Estimated by a model fitted to DFT

bixbyite Sc₂O₃ (No. 206), Wᵢ migration, net charge +6 by estimated DFT (r2SCAN) -> migration barrier 2.64 eV
β-Ga₂O₃ (No. 12), Taᵢ migration, doubly positive by ML-DFT (r2SCAN) -> migration barrier 1.17 eV
SiO2 (P3221), Ga migration by the interstitial mechanism, α-quartz, charge -1 by ML-DFT (r2SCAN) -> migration barrier 0.73 eV
rutile TiO₂ (No. 136), Asᵢ migration, singly negative by ML-DFT (r2SCAN) -> migration barrier 0.92 eV
rhombohedral YOF (No. 166), Tiᵢ migration, triply positive by ML-predicted DFT (r2SCAN) -> migration barrier 2.12 eV
SiC (F-43m), P migration by the interstitial mechanism, 3C, charge +1 by estimated hybrid DFT (HSE06) -> migration barrier 1.91 eV
AlN (P63mc), Se migration by the vacancy mechanism, wurtzite, on N's site, paired with a vacancy of N, charge +2 by ML-estimated hybrid DFT (HSE06) -> migration barrier 4.91 eV
HfZrO4 (Pc), Al migration by the interstitial mechanism, ordered ferroelectric, charge +1 by ML-estimated hybrid DFT (HSE06) -> migration barrier 2.03 eV